Surrogate-model predictions

monoclinic HfO2 [P21/c], Mn on Hf's site next to interstitial vanadium (V, which isn't a vacancy) | ML-estimated HSE | E_bind (Mn_Hf[1+] + vanadium_i[3+] ⇌ (Mn_Hf–vanadium_i)[4+], > 0 is attractive) -0.31 eV
α-quartz SiO2 [P3221], aluminum–arsenic defect pair (Al_Si–As_O) | ML-estimated HSE | E_bind (Al_Si[1-] + As_O[1-] ⇌ (Al_Si–As_O)[2-], > 0 is attractive) -1.19 eV